Machine-learning estimates, not calculations

Calculations on a K–Te defect pair (Kᵢ–Te_O) in sapphire (Al₂O₃) with ML-HSE06 (remark: shallow levels aren't counted) yield a transition level above valence band (+4/+3) of 0.38 eV.